{"compound": "a-HfO2 with a Lu3Ni overlayer", "method": "ML-r²SCAN", "remark": "a learned potential made the glass", "unrelaxed work of separation [J/m^2]": 3.96}
{"compound": "MgHfCoRh", "space_group": "Im-3m", "method": "ML-r²SCAN", "estimated energy gap [eV]": 0.00}
{"compound": "a-Al2O3 with a Cr3Ta overlayer", "method": "ML-r²SCAN", "remark": "a learned potential made the glass", "unrelaxed work of separation [J/m^2]": 2.71}
{"compound": "Zn3Te2S", "space_group": "P3m1", "system": "neutral S vacancy, S-rich", "method": "ML-r²SCAN+rVV10", "defect formation enthalpy ΔH_f [eV]": 3.75}
{"compound": "KCaWReO8", "space_group": "P2/c", "method": "ML-r²SCAN", "electron effective mass m* [m₀]": 6.6}
{"compound": "Sr15Ca", "space_group": "P-3m1", "system": "(10-12) surface", "method": "ML-r²SCAN", "vacuum work function [eV]": 2.59}
{"compound": "Si0.9Mg0.1O1.429N0.314 glass", "method": "an ML model of a learned potential", "density (d) [g/cm³]": 2.45}
{"compound": "HgTe", "space_group": "Pc", "system": "Te self-interstitial", "method": "ML-HSE06", "remark": "further charges may be stable", "transition level ε(0/+1) measured from the VBM [eV]": 0.33}
{"compound": "CaAl2", "space_group": "Fd-3m", "method": "ML-r²SCAN, from the Fermi surface", "average plasma frequency ω_p [eV]": 5.98}
{"compound": "Ca2Ir2B", "space_group": "Immm", "system": "(011) surface", "method": "ML-r²SCAN", "surface energy [J/m^2]": 1.22}
{"compound": "26.1Nb2O5–50.7TiO2–23.1La2O3 glass (mol%)", "method": "ML-r²SCAN with HSE06's shift", "remark": "a learned potential made the glass; this method failed a lab check", "estimated Tauc bandgap E_g [eV]": 4.35}
{"compound": "Y3Mg2VS8", "space_group": "R-3m", "method": "ML-r²SCAN", "ε_∞ (r2SCAN)": 5.60}